Machine-learning estimates, not calculations

CsCl-type TmTl(111) deposited on bcc Nb(100) was studied in ML-estimated r2SCAN+rVV10, where its work of interfacial separation equals 2.72 J/m².

Within ML-estimated r2SCAN+rVV10, hexagonal MoSe2(0001) deposited on tetragonal Cu2ZnGeSe4(001) is found to have a work of interfacial separation of 0.38 J/m².

Within ML-estimated r2SCAN+rVV10, Pm-3n Mo3Ge(100) on P63/mmc VP(10-10) is found to have a work of interfacial separation of 3.32 J/m².

Pm-3m TmIn3(111) on Pm-3m ScPt3(111) was studied in ML-estimated r2SCAN+rVV10, where its work of interfacial separation equals 3.03 J/m².

orthorhombic Sr2Sn(001) deposited on orthorhombic Bi2TeO6(110) was studied in ML-estimated r2SCAN+rVV10, where its work of interfacial separation equals 2.55 J/m².

Pt3Sn(111) on MoSi2(110) (molybdenum disilicide structure) was studied in ML-estimated r2SCAN+rVV10 (remark: this method has passed no lab check, and failed one on pairs that react), where its work of separation (WoS) equals 3.56 J/m².

rhombohedral NaRhO2(10-14) deposited on tetragonal CuGaS2(103) was studied in ML-estimated r2SCAN+rVV10, where its work of interfacial separation equals 0.78 J/m².

Within ML-estimated r2SCAN+rVV10, Im-3m Fe(110) on P4/mmm CoPt(101) is found to have a work of interfacial separation of 4.68 J/m².

Within ML-estimated r2SCAN+rVV10, Im-3m W(111) on P-3m1 BaMg2As2(0001) (remark: this method failed a lab check: work of separation) is found to have a work of interfacial separation of 2.82 J/m².

Fm-3m Cs2TeBr6(100) on Fm-3m MgS(100) was studied in ML-estimated r2SCAN+rVV10, where its work of interfacial separation equals 0.15 J/m².

tetragonal Y2BiO2(001) deposited on hexagonal SrAgP(10-14) was studied in ML-estimated r2SCAN+rVV10 (remark: this method failed a lab check: work of separation), where its work of interfacial separation equals 1.39 J/m².

Within ML-estimated r2SCAN+rVV10, Nb(110) on C(0001) (graphite structure) (remark: this method failed its lab check) is found to have a work of separation (WoS) of 1 J/m².

Within ML-estimated r2SCAN+rVV10, C49 ZrSi2(021) deposited on B2 YAg(110) is found to have a work of interfacial separation of 2.51 J/m².

body-centered tetragonal In(001) deposited on rhombohedral RbSmO2(10-14) was studied in ML-estimated r2SCAN+rVV10 (remark: this method failed a lab check: work of separation), where its work of interfacial separation equals 0.57 J/m².

Within ML-estimated r2SCAN+rVV10, orthorhombic Rb2ZnCl4(001) deposited on orthorhombic BaCl2(100) is found to have a work of interfacial separation of 0.33 J/m².

hexagonal TaSi2(10-10) deposited on cubic TaC(100) was studied in ML-estimated r2SCAN+rVV10, where its work of interfacial separation equals 2.58 J/m².